Throughout this document, values are a machine-learned model's estimates of what the named functional would produce, not calculations or measurements. Some random noise has been added.

In the case of a film of Mo(110) on TiN(110) (rock salt structure) with 3.3e14 atoms/cm² of F at the interface (remark: not checked against measurements), the relaxed separation energy per unit area from ML-predicted r2SCAN is 1.58 J/m2.
Entry for an extra Ta atom between lattice sites at the W5Si3/Si(111) interface (remark: an idealized interface): ML-predicted r2SCAN interface segregation energy = about -3.2 eV.
The table lists the ML-predicted HSE06 total complex binding energy (summed formation energies of the neutral constituents minus that of the neutral cluster) for the dopant-decorated vacancy SbAs3V in germanium as 6.55 eV.
We report the ML-predicted r2SCAN dopant segregation energy (best interface site relative to the semiconductor interior, negative if the interface is preferred) for an extra Zr atom between lattice sites at the interface between CaGe and Si(001) (remark: an idealized interface) as -1.2 eV.
If you need the relaxed separation work (lower of the values for leaving the impurity on the film or on the substrate) for Pd(111)/wurtzite-type BeO(10-10) with 8.5 Al atoms per square nanometre between film and substrate (remark: not checked against measurements), ML-predicted r2SCAN gives about 0.6 J/m2.
The neutral-pair binding energy for zinc-blende GaSb containing an extra Zr atom between lattice sites and a single Pt atom replacing Ga as nearest neighbours, according to ML-predicted HSE06, is 1.31 eV.
For the defect-defect binding energy of a complex of an interstitial Cl atom and the Na_i defect at nearest-neighbour separation in cuprite Cu2O (remark: all defects neutral), ML-predicted HSE06 yields 2.2 eV.
Checked the ML-predicted r2SCAN relaxed separation work for the Au(001)/bixbyite-type Sc2O3(110) interface with Cl at 0.94 monolayer coverage (remark: not checked against measurements) and got 0.42 J/m².
Within the ML-predicted r2SCAN approximation, the dopant segregation energy (best interface site relative to the semiconductor interior, negative if the interface is preferred) for one Sb atom in place of a host Si atom at the Si(111) face beneath a layer of Ga (α-gallium) (remark: an idealized interface) takes the value about -0.8 eV.
The defect-defect binding energy for Nb on the Sr sublattice adjacent to substitutional Si on the O site in SrTiO3 (I4/mcm) (remark: all defects neutral), according to ML-predicted HSE06, is 3.9 eV.
